Machine-learning estimates, not calculations

Formula  Method  Remark  Work per unit area to separate the interface into two free surfaces [J/m2]
Fd-3m LaRh2(110) on Fm-3m TiN(100)  estimated r2SCAN+rVV10  -  2.35
tetragonal Sn(100) deposited on cubic YMg(100)  estimated r2SCAN+rVV10  -  2.28
tetragonal V3S(110) deposited on cubic Cu3VS4(110)  estimated r2SCAN+rVV10  this method failed a lab check: work of separation  1.53
orthorhombic TlF(100) deposited on tetragonal CaMoO4(001)  estimated r2SCAN+rVV10  -  0.38
cubic HfC(100) deposited on orthorhombic CaTi2O4(001)  estimated r2SCAN+rVV10  -  1.28
hexagonal ZrNi3(10-10) deposited on cubic Pd3Sn(110)  estimated r2SCAN+rVV10  -  3.48
Pbam Ti9Se2(100) on P-3m1 Pr2O2S(0001)  estimated r2SCAN+rVV10  this method failed a lab check: work of separation  1.81
Fm-3m HfN(100) on Im-3m Fe(100)  estimated r2SCAN+rVV10  -  2.74
cubic SrSe(100) deposited on rhombohedral KLaS2(10-14)  estimated r2SCAN+rVV10  -  0.94
Pm-3m Ba3SnO(110) on Fd-3m LiGa(110)  estimated r2SCAN+rVV10  -  0.86
cubic ErMg(110) deposited on cubic LaRu2(100)  estimated r2SCAN+rVV10  -  3.09
tetragonal YSi2(001) deposited on cubic Cu3TaS4(110)  estimated r2SCAN+rVV10  this method failed a lab check: work of separation  0.94